Estimates for ideal, clean interfaces

1. Cmcm InPO4(001) with a Pm-3m YPt3(100) overlayer: ML-predicted r2SCAN+rVV10 (remark: this method failed a lab check: work of separation) work of separation 2.52 J m⁻²
2. CoAl(110) in contact with IrSi(011) (MnP structure): ML-predicted r2SCAN+rVV10 (remark: this method has passed no lab check, and failed one on pairs that react) work of separation 3.43 J m⁻²
3. Fm-3m Cu(110) with a P6/mmm CoSn(10-10) overlayer: ML-predicted r2SCAN+rVV10 work of separation 2.64 J m⁻²
4. La(111) in contact with Mo2N(100) (anti-anatase structure): ML-predicted r2SCAN+rVV10 (remark: this method has passed no lab check, and failed one on pairs that react) work of separation 2.56 J m⁻²
5. P6_3/mmc Ti2AlC(0001) with a Fm-3m ErAs(100) overlayer: ML-predicted r2SCAN+rVV10 work of separation 2.62 J m⁻²
6. P2_1/c Ag2SiS3(001) with an I4/mmm SnF4(001) overlayer: ML-predicted r2SCAN+rVV10 work of separation 0.2 J m⁻²
7. C2/m AlNbO4(20-1) with a Pm-3m VRh3(100) overlayer: ML-predicted r2SCAN+rVV10 (remark: this method failed a lab check: work of separation) work of separation 1.22 J m⁻²
8. P6_3/mmc Pt2B(0001) with a Pm-3n Nb3Ge(110) overlayer: ML-predicted r2SCAN+rVV10 work of separation 4.55 J m⁻²